# Predictions of a model fitted to DFT for possibly hypothetical materials (not simulated directly)

crystal; symmetry; case; functional; E_vac − E_VBM [eV]
Cs2Fe(SO4)2·6H2O (10-1); No. 14; from the bulk band edges; ML-r2SCAN+U; 4.52
BaLuB3O7 (110); No. 67; from the bulk band edges; ML-DFT (r2SCAN); 6.69
MnScInS3 (101); No. 62; from the bulk band edges; ML-DFT (r2SCAN); 4.95
BeTiO3 (011); No. 11; from the bulk band edges; ML-hybrid DFT (HSE06); 8.66
Cu2HgSnTe4; Pmn21; (010) surface, from the bulk band edges; ML-hybrid DFT (HSE06); 4.99
TiSn4O10 (01-2); No. 2; from the bulk band edges; ML-hybrid DFT (HSE06); 8.86
Sr2ZnF6 (001); No. 64; from the bulk band edges; ML-hybrid DFT (HSE06); 8.98
Ta2Pd3Se8 (041); No. 55; from the bulk band edges; ML-r2SCAN+rVV10; 5.47
Ag2SiSeS2; Imm2; (100) surface, from the bulk band edges; ML-r2SCAN+rVV10; 5.58
MnAsO4 (010); No. 62; from the bulk band edges; ML-hybrid DFT (HSE06); 8.73
YF3 (0001); No. 194; from the bulk band edges; ML-DFT (r2SCAN); 9.67
BaZr6O13; P-1; (111) surface, from the bulk band edges; ML-hybrid DFT (HSE06); 7.38